Estimates for ideal, clean interfaces

According to ML-estimated r²SCAN+rVV10, a Pa-3 CuS<sub>2</sub>(110)/Fd-3m Ge(100) stack (remark: this method failed a lab check: work of separation) has an ideal work of separation of 1.25 J m⁻².